Surrogate-model predictions

Task: estimate the surrogate HSE06 result for the complex formed by Si-site Be and Si-site Pd in 4H-silicon carbide in #186 (remark: shallow levels aren't counted).
Answer: transition level above valence band (-1/-2) 1.37 eV

Task: estimate the estimated HSE06 result for the complex formed by a Fe interstitial defect and a Li interstitial defect in monoclinic hafnium oxide in #14 (remark: shallow levels aren't counted).
Answer: transition level above valence band (+1/-1) 5.19 eV

Task: estimate the ML-estimated HSE06 result for Se on As's site next to a vacancy of Ga in zinc-blende GaAs in F-43m (remark: shallow levels aren't counted).
Answer: transition level above valence band (-1/-2) 0.45 eV

Q: What does ML-estimated HSE06 give for the complex formed by Si-site P and a Na interstitial defect in alpha-quartz silica (remark: shallow levels aren't counted)?
A: The transition level above valence band (+2/0) is 4.39 eV.